- Ca2AgScSe4 in P2/m: ML-r2SCAN shifted to the HSE06 gap birefringence Δn at 589 nm 0.154
- Ca$_{3}$Er$_{2}$Cl$_{8}$ in No. 12: ML-r2SCAN+rVV10 shifted to the HSE06 gap birefringence Δn at 589 nm 0.67